Output of a DFT surrogate for known or invented materials:

Q: What does ML-r2SCANh give for RbN3 [I4/mcm]?
A: The estimated band gap with spin-orbit coupling is 5.5 eV.